# Properties predicted by machine learning (not simulated directly)

* yttrium magnesium chromium sulfide Y₃Mg₂CrS₈ [R-3m, #166], sulfur vacancy (V_S): ML-DD-RSH-CAM (remark: further charges may be stable) (0/-1) charge transition level above the VBM 3.4 eV
* amorphous In82As13Zr5 oxide: ML-r2SCAN+rVV10 (remark: a learned potential made the glass) E_form -1.9 eV/atom
* AgAlSiTe₄ [I-4, #82], temperature: 300: ML-r2SCAN+rVV10 mean κ_lat at 300 K with no phonon–isotope scattering (r2SCAN phonon BTE) 2.6 W/(m·K)
* (001) Ti₂TaO₂Br surface [Pmm2, #25]: ML-r²SCAN E_surf 0.0 J m-2
* (110) nickel sulphide surface [Fm-3m, #225], from the bulk band edges: ML-r2SCAN+U ionization potential (IP) 5.9 eV
* La₄SnSb₂Te [I-4m2, #119]: ML-HSE06 predicted band gap 0.0 eV
* SrSO4 [C2]: ML-r²SCAN bulk elastic modulus 57 GPa
* amorphous Si75Mo25 oxynitride with 34% N: ML-r2SCAN+rVV10 (remark: a learned potential made the glass) density 3.4 g/cm³
* hafnium metal [P6₃/mmc, #194], dilute Ir impurity: ML-r²SCAN solution energy referenced to the solute's elemental chemical potential -0.4 eV
* calcium lanthanum copper oxide Ca₂La₂Cu₃O₁₀ [I4/mmm, #139], neutral oxygen vacancy (V_O), oxygen-rich environment: ML-r²SCAN E_form 0.3 eV
* dysprosium indium telluride Dy₂InTe [P6₃/mmc, #194], neutral indium vacancy (V_In), indium-rich environment: ML-r²SCAN E_form 2.2 eV
* fcc gold, dilute Ir impurity: ML-r²SCAN solution energy referenced to the solute's elemental chemical potential 1.3 eV
* interface of In₀.₅₆₂₅Al₀.₀₆₂₅Ga₀.₃₇₅As with Al₀.₈₁₂₅Ga₀.₁₈₇₅Sb on GaSb(001): ML-HSE06 with spin–orbit coupling (remark: this method failed a lab check) valence band discontinuity ΔE_v (positive if higher in In₀.₅₆₂₅Al₀.₀₆₂₅Ga₀.₃₇₅As) -0.1 eV
* amorphous Ge35Se23Te42: ML-r²SCAN (remark: a learned potential made the glass) static k value 19
* FePt6Au [P4/mmm]: ML-r²SCAN room-temperature resistivity 12 μΩ·cm
* orthorhombic SrH₂ (001)/cubic ScF₃ (110) junction, coincidence cell 2: ML-r2SCAN+rVV10 (remark: this method failed a lab check) work per unit area to separate the interface into two free surfaces 1.2 J m-2
* Si₀.₁₁Sb₀.₅₁Te₀.₁₈Se₀.₂ glass: ML-r2SCAN+D3 (remark: a learned potential made the glass) E_form 0.0 eV/atom
* cubic BaTe (100) contacted by orthorhombic CrB (111): ML-r2SCAN+rVV10 with HSE06 band edges (remark: this method failed a lab check) electron Schottky barrier 0.6 eV
* Ca3Sc2Au4 [C2/m]: ML-r²SCAN intraband plasma frequency 2.7 eV
* Cs3Mo2Br9 [P63/mmc]: ML-r2SCAN+U+rVV10 (remark: without LO-TO splitting) maximum zone-center phonon frequency (no LO-TO splitting) 243 cm⁻¹
* AuIn₂ on ZnS (001): ML-r²SCAN interfacial energy per unit area (γ_int) 0.7 J m-2
* silicon yttrium aluminum titanium oxynitride glass (Y/(Si+Y+Al+Ti) = 0.25, Al/(Si+Y+Al+Ti) = 0.18, Ti/(Si+Y+Al+Ti) = 0.1, N/(N+O) = 0.37): ML-r²SCAN (remark: a learned potential made the glass) predicted energy gap including band tails 2.4 eV
* CAg₃ [P6₃/mmc, #194]: ML-r²SCAN intraband plasma frequency 5.4 eV
* cesium sodium bismuth bromide CsNa₂BiBr₆ [R3, #146]: ML-r2SCAN+rVV10 (remark: without LO-TO splitting) maximum zone-center phonon frequency (no LO-TO splitting) 193 cm⁻¹
* stannous sulfide [Pnnm, #58], iron dopant on a tin site (Fe_Sn): an ML model of the study of a defect (r2SCAN, against HSE06's band edges) (remark: further charges may be stable) defect formation energy at mid-gap under the most favorable growth conditions 1.4 eV
* single-layer MoSe₂ on an Y (0001) electrode: ML-r2SCAN+rVV10 with HSE06 band edges (remark: this method failed a lab check) electron Schottky barrier 0.7 eV
* SnRhOF4 [I212121]: ML-r²SCAN electronic part of the relative permittivity (ε_el) 4.4
* orthorhombic Sr₂In₂O₅ (100) contacted by cubic TaN (100): ML-r2SCAN+rVV10 with HSE06 band edges (remark: this method failed a lab check) electron Schottky barrier 0.4 eV
* CrSn2V3(PO4)6 [P1]: ML-r²SCAN shear elastic modulus 41 GPa
* magnesium potassium sulfide MgK₂S₄ [Fd-3m, #227]: ML-r²SCAN electronic part of the relative permittivity at the r²SCAN level 3.5
* orthorhombic ScAlO₃ (001)/rhombohedral Ba₂BiSbO₆ (01-12) junction: ML-r2SCAN+rVV10 (remark: this method failed a lab check) work per unit area to separate the interface into two free surfaces 1.2 J m-2
* Ba₆Ti₃Te₂O₁₈ [Imm2, #44], neutral oxygen vacancy (V_O), oxygen-rich environment: ML-r²SCAN E_form 2.0 eV